1L WSi$_2$N$_4$/NiTe$_2$ was studied in ML-r2SCAN+rVV10 with HSE06 band edges (remark: this method failed a lab check), where its electron injection barrier equals 1.6 eV.
Within ML-r2SCAN+rVV10 with HSE06 band edges, 1L phosphorene/Os(10$\bar{1}$0) (remark: this method failed a lab check) is found to have an electron injection barrier of 0.6 eV.
monolayer arsenene on Sc(0001) was studied in ML-r2SCAN+rVV10 with HSE06 band edges (remark: this method failed a lab check), where its electron injection barrier equals 1.2 eV.
monolayer antimonene on Ir(100) was studied in ML-r2SCAN+rVV10 with HSE06 band edges (remark: this method failed a lab check), where its electron injection barrier equals 1.0 eV.
1L WSi$_2$N$_4$/Os(10$\bar{1}$0) was studied in ML-r2SCAN+rVV10 with HSE06 band edges (remark: this method failed a lab check), where its electron injection barrier equals 1.1 eV.
1L phosphorene/TaSe$_2$ was studied in ML-r2SCAN+rVV10 with HSE06 band edges (remark: this method failed a lab check), where its electron injection barrier equals 1.3 eV.
1L h-BN/Pt$_3$Sn(111) was studied in ML-r2SCAN+rVV10 with HSE06 band edges (remark: this method failed a lab check), where its electron injection barrier equals 3.6 eV.
Within ML-r2SCAN+rVV10 with HSE06 band edges, monolayer InSe on graphite (remark: this method failed a lab check) is found to have an electron injection barrier of 0.4 eV.
1L BiOI/Cu$_3$Au(111) was studied in ML-r2SCAN+rVV10 with HSE06 band edges (remark: this method failed a lab check), where its electron injection barrier equals -0.5 eV.
monolayer GaS on Tl(10-10) was studied in ML-r2SCAN+rVV10 with HSE06 band edges (remark: this method failed a lab check), where its electron injection barrier equals 0.4 eV.
1L phosphorene/Ti$_3$C$_2$Cl$_2$ was studied in ML-r2SCAN+rVV10 with HSE06 band edges (remark: this method failed a lab check), where its electron injection barrier equals 0.7 eV.
Within ML-r2SCAN+rVV10 with HSE06 band edges, 1L MoSe$_2$/Sc(0001) (remark: this method failed a lab check) is found to have an electron injection barrier of 0.7 eV.
monolayer arsenene on VTe2 was studied in ML-r2SCAN+rVV10 with HSE06 band edges (remark: this method failed a lab check), where its electron injection barrier equals 1.2 eV.
Within ML-r2SCAN+rVV10 with HSE06 band edges, monolayer GeSe on PtTe (remark: this method failed a lab check) is found to have an electron injection barrier of 1.4 eV.
1L antimonene/NiSi$_2$(111) was studied in ML-r2SCAN+rVV10 with HSE06 band edges (remark: this method failed a lab check), where its electron injection barrier equals 0.9 eV.
1L ZrNCl/Fe(100) was studied in ML-r2SCAN+rVV10 with HSE06 band edges (remark: this method failed a lab check), where its electron injection barrier equals -0.1 eV.
1L h-BN/Cu$_3$Au(111) was studied in ML-r2SCAN+rVV10 with HSE06 band edges (remark: this method failed a lab check), where its electron injection barrier equals 3.3 eV.
Within ML-r2SCAN+rVV10 with HSE06 band edges, 1L phosphorene/Ru(11$\bar{2}$0) (remark: this method failed a lab check) is found to have an electron injection barrier of 0.7 eV.
monolayer PtS2 on CoSi2(111) was studied in ML-r2SCAN+rVV10 with HSE06 band edges (remark: this method failed a lab check), where its electron injection barrier equals 1.0 eV.
Within ML-r2SCAN+rVV10 with HSE06 band edges, 1L ZrSe$_2$/NbC(100) (remark: this method failed a lab check) is found to have an electron injection barrier of 0.2 eV.
Within ML-r2SCAN+rVV10 with HSE06 band edges, 1L h-BN/Cd(0001) (remark: this method failed a lab check) is found to have an electron injection barrier of 2.4 eV.
Within ML-r2SCAN+rVV10 with HSE06 band edges, monolayer GeSe on Co(0001) (remark: this method failed a lab check) is found to have an electron injection barrier of 1.0 eV.
Within ML-r2SCAN+rVV10 with HSE06 band edges, 1L ZrNCl/Ru(0001) (remark: this method failed a lab check) is found to have an electron injection barrier of 0.1 eV.
Within ML-r2SCAN+rVV10 with HSE06 band edges, 1L arsenene/Fe(110) (remark: this method failed a lab check) is found to have an electron injection barrier of 0.8 eV.